Machine-learning estimates, not calculations

Crystal	Functional	Remark	Ideal work of separation [J/m2]
C2/m TaSb2(10-1)/Pnnm FeSe2(010) stack	estimated r²SCAN+rVV10	this method failed a lab check: work of separation	1.7
P63/mmc Be(0001)/Pm-3n Nb3Sn(111) stack	estimated r²SCAN+rVV10	-	3.4
C2/m AlWO4(20-1)/Pna21 MgGeN2(100) stack	estimated r²SCAN+rVV10	-	0.9
P63/mmc Dy(0001)/R-3m RbDyO2(0001) stack	estimated r²SCAN+rVV10	this method failed a lab check: work of separation	0.4
R-3m PtCoO2(01-12)/Pnma Ir3Si4(100) stack	estimated r²SCAN+rVV10	-	2.6
P-6m2 NbN(10-11)/Im-3m Cr(111) stack	estimated r²SCAN+rVV10	-	3.9
Fm-3m Ag(100)/Cmcm NiB(110) stack	estimated r²SCAN+rVV10	-	2.5
P42/mnm RuO2(101)/Imm2 Cu2GeTe3(010) stack	estimated r²SCAN+rVV10	-	0.7
CoAl(110) on Ga2O3(11−20) (corundum structure)	estimated r²SCAN+rVV10	this method failed a lab check: a work of adhesion's change between two substrates	2
R-3m RbSmS2(10-14)/Pbcn Rh2S3(010) stack	estimated r²SCAN+rVV10	-	0.7
P63/mmc Dy(10-11) on I-4 Zr3Te(101)	estimated r²SCAN+rVV10	-	2.2
TiAl(101) coating on HfC(110)	estimated r²SCAN+rVV10	this method has passed no lab check, and failed one on pairs that react	5
Fdd2 Ba3P4(010)/Fddd RuAl2(001) stack	estimated r²SCAN+rVV10	-	1.2
Pm-3m HoTl(100) on Cmcm ZrSi2(010)	estimated r²SCAN+rVV10	-	3.7
F-43m ZnS(111)B/F-43m AlP(111)A stack	estimated r²SCAN+rVV10	-	2.3
C2/m Ti8Se3(20-1) on P-3m1 Ni2In3(01-11)	estimated r²SCAN+rVV10	-	3.3
Pnma NaMgF3(001) on R3m MoS2(0001)	estimated r²SCAN+rVV10	-	0.2
P4/mmm FePd(101)/P63/mcm Zr5Al3C(0001) stack	estimated r²SCAN+rVV10	-	3.5
P63/mcm Sc5Si3(10-10)/Pbam Bi2Al4O9(010) stack	estimated r²SCAN+rVV10	this method failed a lab check: work of separation	2.7
I4/mcm Ir3Si(001) on R-3m Bi2Te2S(0001)	estimated r²SCAN+rVV10	this method failed a lab check: work of separation	1.4
R-3m CaCN2(01-12)/P3221 SiO2(10-10) stack	estimated r²SCAN+rVV10	-	2.3
Ir(001) coating on MgCO3(10−14)	estimated r²SCAN+rVV10	this method failed a lab check: a work of adhesion's change between two substrates	0.6
P6/mmm ThNi2(10-11)/I4/mmm Ba2SnO4(001) stack	estimated r²SCAN+rVV10	this method failed a lab check: work of separation	1.1
P31c Ge3N4(10-10) on Fm-3m RbF(100)	estimated r²SCAN+rVV10	-	1
Pm-3m VRh3(110)/Cmcm Ta3N5(110) stack	estimated r²SCAN+rVV10	this method failed a lab check: work of separation	2.8
Pnma GeSe(100)/R-3m YOF(01-12) stack	estimated r²SCAN+rVV10	-	0.5
Pm-3m Fe4N(111) on Pm-3m HoHg(110)	estimated r²SCAN+rVV10	-	3.1
Pm-3m CoAl(110)/Fddd Sc2Te3(001) stack	estimated r²SCAN+rVV10	this method failed a lab check: work of separation	1.7
P63/mcm Hf5Si3(10-10)/P21/c Pd7Se2(001) stack	estimated r²SCAN+rVV10	-	4.3
P63/mmc Ti(0001)/P4/nmm NdSF(001) stack	estimated r²SCAN+rVV10	this method failed a lab check: work of separation	2.5
Fe(110) coating on NbB(111)	estimated r²SCAN+rVV10	this method has passed no lab check, and failed one on pairs that react	4.5
Pm-3m BaNbO3(110)/R-3 Pd20Te7(01-12) stack	estimated r²SCAN+rVV10	-	1.5